Properties predicted by machine learning for possibly hypothetical materials.

[ML-r2SCAN+rVV10] K3OI(100)/CuBSe2(101) interface: minimum interfacial distance = 1.71 Å